SnSr [Cmcm] / ML-PBEsol+SOC / phonon-limited resistivity at 300 K 46 μΩ cm
amorphous Al64As24Sr12 oxide / ML-r2SCAN (remark: a learned potential made the glass) / formation energy -2.9 eV/atom
Be2GaAsN4 [Pc], (010) surface / ML-r2SCAN / ionization energy 6.1 eV
interface of InAsP (56.25% P) with Al₀.₆₂₅Ga₀.₃₇₅As₀.₀₆₂₅Sb₀.₉₃₇₅, pseudomorphic on GaSb(001) / ML-HSE06+SOC (remark: this method failed a lab check) / electron barrier from the first layer into the second 1.1 eV
AgMg₂Sr(100) surface [Cmcm] / ML-r2SCAN / work function 3.1 eV
Pb(111)/ilmenite-structured MgTiO₃(0001) / ML-r2SCAN+rVV10 with HSE06 band edges / electron barrier 1.8 eV
P63mc CdBr2(0001) [4H polytype] on Pm-3m BaZrO3(100) / ML-r2SCAN+rVV10 with HSE06 band edges / valence offset (film less substrate) -1.7 eV
CuRhP₆ [C2/m] / ML-r2SCAN / shear modulus 78 GPa